{"formula": "Mg9Pt4Cu5Sb9", "sg": "I-4m2, no. 119", "xc": "ML-r²SCAN+rVV10", "shear modulus [GPa]": 38.5}
{"formula": "Cs3NpO2Br4", "sg": "C2/c", "xc": "ML-DFT-HSE06", "electronic permittivity": 2.80}
{"formula": "Pd2AuTe6", "sg": "P-31m, no. 162", "case": "(0001) face", "xc": "ML-DFT-r2SCAN", "surface energy [J/m²]": 0.25}
{"formula": "LaPt3Si", "sg": "I4mm, no. 107", "xc": "ML-DFT-PBEsol", "shear modulus [GPa]": 60}